A fitted model's guesses for known or invented materials

| Formula | Space group | Theory | Room-temperature resistivity [uOhm cm] |
|---|---|---|---|
| hexagonal TbCo3Cu2 | P6/mmm, no. 191 | ML-r²SCAN | 17.7 |
| Sc4ZrO5 | I4/m | ML-r²SCAN | 37.0 |
| monoclinic Ce2TaC3 | C2/m, no. 12 | ML-r²SCAN | 89 |
| Li8Ge3 | Cmmm | ML-r²SCAN | 29.0 |